Estimated by a model fitted to DFT

crystal  method  remark  interfacial work of separation [J m-2]
film of rhombohedral Y$_2$C(10$\bar{1}$4) on tetragonal TaP(001)  ML-estimated r2SCAN+rVV10  -  3.3
film of C15 PrMg$_2$(111) on hexagonal Ti(0001)  ML-estimated r2SCAN+rVV10  -  2.6
film of cubic Co$_2$MnSi(111) on tetragonal CuAu(110)  ML-estimated r2SCAN+rVV10  -  3.2
film of tetragonal MoO$_2$(101) on trigonal BaZnO$_2$(0001)  ML-estimated r2SCAN+rVV10  this method failed a lab check: work of separation  1.7
film of Mn5Si3-type Y$_5$Si$_3$(10$\bar{1}$0) on cubic NiAl(110)  ML-estimated r2SCAN+rVV10  -  2.7
Pm-3m FeCo(110) on Fm-3m Au(111)  ML-estimated r2SCAN+rVV10  -  3.3
In(101) on Na2O(110) (antifluorite structure)  ML-estimated r2SCAN+rVV10  this method failed a lab check: a work of adhesion's change between two substrates  1
film of tetragonal WB(112) on tetragonal TaMoN(001)  ML-estimated r2SCAN+rVV10  -  2.5
I4/mmm WSi2(001) on I41/amd Sn(101)  ML-estimated r2SCAN+rVV10  -  1.7
film of orthorhombic TiSi(110) on α-CdP$_2$(100)  ML-estimated r2SCAN+rVV10  this method failed a lab check: work of separation  1.1
film of hexagonal NbSi$_2$(10$\bar{1}$0) on CaCu5-type YCo$_5$(10$\bar{1}$0)  ML-estimated r2SCAN+rVV10  -  4.8
Cr(110) on K-ended KMgF3(001) (cubic perovskite structure)  ML-estimated r2SCAN+rVV10  this method failed a lab check: a work of adhesion's change between two substrates  0.3
film of monoclinic Ni$_3$Sn$_4$(001) on γ-AgI(100)  ML-estimated r2SCAN+rVV10  this method failed a lab check: work of separation  0.7
I41/amd YSi2(001) on P21/c ZnAs2(100)  ML-estimated r2SCAN+rVV10  this method failed a lab check: work of separation  0.9
film of orthorhombic Hf$_3$AlN(001) on β-K$_2$SO$_4$(100)  ML-estimated r2SCAN+rVV10  this method failed a lab check: work of separation  0.8
film of MAX-phase V$_2$GaC(0001) on hexagonal BeO(10$\bar{1}$0)  ML-estimated r2SCAN+rVV10  this method failed a lab check: work of separation  1.5